These calculated values have been blurred a little, so none is exact

[approximate HSE06 hybrid DFT] monoclinic HfO2 [P21/c], Nb on Hf's site next to S on O's site (remark: a level of Nb_Hf–S_O may be missing): E_b (positive means attraction) for (Nb_Hf–S_O)^5+ formed from Nb_Hf^1+ + S_O^4+ = -0.52 eV